These calculated values have been blurred a little, so none is exact

litharge-type SnO, Fe in interstitial configuration, q = +1, unpaired electrons: 3 by approximate HSE06 -> long-range migration barrier (within the (0 0 1) plane) 0.33 eV
α-quartz SiO2, C_O-C_Si pair by approximate HSE06 (remark: C_O–C_Si(+4) may not be converged; the host may rearrange around C_O–C_Si(+4)) -> +4/+2 level relative to the VBM 0.88 eV
zinc-blende GaAs, B on Ga's site next to Be on Ga's site by approximate HSE06 -> charge-neutral pair binding energy -0.01 eV
diamond cubic Si in Fd-3m, nearest-neighbor pair of Se substituting for Si and a Bi_Si substitution by approximate HSE06 -> ε(+1/0) referenced to the valence band edge 0.47 eV
InGaZnO4 in P2/m, 1NN complex of Mg substituting for Zn with the O_i defect, an ordered alloy by approximate HSE06 -> +2/+1 charge-state transition energy above the VBM 0.5 eV
diamond, nearest-neighbor pair of nitrogen in place of one carbon atom and an Al_C substitution by approximate HSE06 -> -1/-2 thermodynamic level (from VBM) 5.48 eV
beta-Ga2O3 in C2/m, nearest-neighbour pair of the Ga vacancy and Sn at a site normally held by Ga by approximate HSE06 (remark: Sn_Ga–v_Ga can rearrange into a lower defect) -> transition level above valence band (0/-2) 2 eV
wurtzite AlN, Ca on Al's site next to O on N's site by approximate HSE06 (remark: at or just beyond a band edge in HSE06) -> energy of the 0/-2 transition above the valence band top 6.08 eV
polar orthorhombic HfO2 in Pca21, nearest-neighbor pair of a missing oxygen atom and nitrogen at an oxygen site by approximate HSE06 (remark: N_O–v_O(+6) may not be converged; N_O–v_O(+5) may not be converged; a level of N_O–v_O may be missing) -> +6/+5 level relative to the VBM 0.5 eV
monoclinic ZrO2, Ta-on-Zr substitution with Ge on the Zr sublattice as its nearest neighbour by approximate HSE06 -> energy lowering upon pairing, Ge_Zr(-2) + Ta_Zr(+1) → Ge_Zr–Ta_Zr(-1) 0.58 eV
wurtzite GaN in P63mc, P on N's site next to interstitial F by approximate HSE06 (remark: F_i can rearrange into a lower defect) -> pair binding energy at total charge -1 -0.28 eV
θ-Al2O3, one H atom in an interstitial position next to Si on the Al sublattice by approximate HSE06 (remark: at or just beyond a band edge in HSE06) -> 0/-2 ionization level above the VBM 6.2 eV
tetragonal SrTiO3, magnesium substituting for titanium beside a Mg_Ti substitution by approximate HSE06 (remark: sensitive to the host's soft mode; the perfect host can distort, which the reference lacks) -> binding energy (positive if they attract) (Mg_Ti(-2) + Mg_Ti(-2) → Mg_Ti–Mg_Ti(-4)) -0.96 eV
4H-SiC, O on C's site next to O on C's site by approximate HSE06 -> ε(0/-1) − E_V 3 eV
BN, Hf(i) [+2], zinc-blende by approximate r2SCAN -> long-range migration barrier (in all three dimensions) 3.84 eV
bulk 2H-MoS2, Nb on Mo's site next to interstitial H by approximate HSE06 -> Fermi-level-dependent binding energy at mid-gap 0.58 eV
zinc-blende GaSb, interstitial Ru atom [0], unpaired electrons: 2 by approximate r2SCAN (remark: The search reached its limit of time before it had tried every likely hop, so a lower path is likelier than usual) -> hopping barrier for long-range diffusion (in all three dimensions) 0.66 eV
rock-salt MgO, N_O substitutional defect with one Al atom in place of a host Mg atom as its nearest neighbour by approximate HSE06 (remark: Al_Mg–N_O(+4) may not be converged) -> binding energy (positive if they attract) (Al_Mg(+1) + N_O(+3) → Al_Mg–N_O(+4)) -0.36 eV
Hf0.5Zr0.5O2 in hafnia's polar orthorhombic form, with Hf and Zr in alternate (001) planes, single Sc atom replacing Hf with W substituting for Hf as its nearest neighbour by approximate HSE06 (remark: some electrons of Sc_Hf–W_Hf(-4) may be the host's own) -> -2/-4 charge-state transition energy above the VBM 5.3 eV
AlAs in F-43m, interstitial Ag diffusion, zinc-blende, charge +1 by approximate r2SCAN -> diffusion barrier (in all three dimensions) 0.37 eV
CoSi2 in Fm-3m, Ga(Co) diffusing via V(Co), fluorite-type by approximate r2SCAN -> migration enthalpy (in all three dimensions) 2.97 eV
ZnS, vacancy-mediated O_S (V_S partner) carrying total charge 0, zinc-blende by approximate HSE06 -> long-range migration barrier (in all three dimensions) 3.38 eV
cuprite Cu2O, Cl atom occupying an O site paired with a H interstitial by approximate HSE06 -> transition level below conduction band (+2/+1) 1.55 eV
B4 ZnO, In_Zn-S_O pair by approximate HSE06 -> binding energy (positive if they attract) (between neutral defects) -0.31 eV